Estimates, from a fitted model

Each compound, then its ML-estimated highest phonon frequency [cm^-1]
K2EuTa6Cl18: 382
Rb2BaV4O12: 984
P-3c1 N4Sb2O9: 1655
Tl3VTe0.12Se3.88: 353
BiN: 331
Fddd Li4Sn2O5: 691
FeSi2Se5: 483
BaB2H8: 2363
Cs2Re0.71Tc0.29F6: 625
Hg0.25Pb0.75O1.968: 645
P4/mmm KMnN2: 1093
Nb0.1V0.9Si2: 441
KLuSe2: 189
AlCr3Ga7As11: 366
Sn0.06V0.94Cl2: 355
P21 Sr3Fe6O11F2: 751
LiCl0.06Br0.94: 192
P21/c TaSe: 237
Ca11Ge2N10: 747
La3GaMoO9: 844
Hg0.02Zn0.98Se: 219
Cs2Ba4I2N2O7: 1276
GaN0.19P0.81: 540
NiHS2: 1647
Rb2NaY0.99Cr0.01Cl6: 287
KTlV2O4F4: 943
La3Si2As3O16: 959
K2TeTiO6: 799
LiBe3I7: 559
Cd2As3: 249
SrAl4GeH10: 1723
Na2CuO4: 820